Rough figures, taken from calculations and perturbed at random

Compound; Case; Functional; Defect-pair binding energy for N_O(+1) + N_O(+2) → N_O–N_O(+3) [eV]
polar orthorhombic HfO2; complex of a N_O substitution and substitutional N on the O sublattice; approximate HSE06; 3.42